# Neural-network predictions (not first-principles results)

compound  theory  remark  n-SBH [eV]
tetragonal WB(001)/cubic Ag2O(110)  ML-r²SCAN+rVV10 with HSE06 band edges  this method failed a lab check  0.2
cubic Cu(111)/trigonal Ge2Sb2Te5(0001)  ML-r²SCAN+rVV10 with HSE06 band edges  this method failed a lab check  -0.1